Machine-learning estimates, not calculations

formula  space group  system  theory  remark  result
α-quartz GeO2  P3121  N_O-Se_O complex  ML-predicted HSE06  shallow levels aren't counted  transition level above valence band (+1/0) 2.77 eV
wurtzite AlN  -  Hf at an Al site paired with a Ta_Al substitution  ML-estimated HSE06  shallow levels aren't counted  transition level above valence band (+1/0) 4.36 eV
3C-SiC  -  complex of chlorine on the carbon site and phosphorus on the silicon site  ML-predicted HSE06  shallow levels aren't counted  transition level for +3/+2 relative to the VBM 0.47 eV
cubic Y2O3  -  P_O-Zn_Y pair  ML-estimated HSE06  shallow levels aren't counted  +6/+4 level, VBM-referenced 1.05 eV
α-quartz SiO2  P3221  S_O-C_i pair  ML-estimated HSE06  shallow levels aren't counted  ε(0/-1) − E_V 5.71 eV
crystalline InGaZnO4, with Ga and Zn ordered in rows  -  interstitial Be next to interstitial O  ML-HSE06  shallow levels aren't counted  +2/0 thermodynamic level (from VBM) 1.57 eV
cubic Sc2O3  Ia-3  first-neighbour pair formed by Cu occupying one Sc site and K occupying one Sc site  ML-estimated HSE06  shallow levels aren't counted  thermodynamic charge transition level (+2/+1) from the valence band 0.2 eV
HfZrO4  Pc  In_Zr-Sc_Hf pair, an ordered alloy  ML-HSE06  shallow levels aren't counted  ε(+1/0) above the valence band maximum 0.49 eV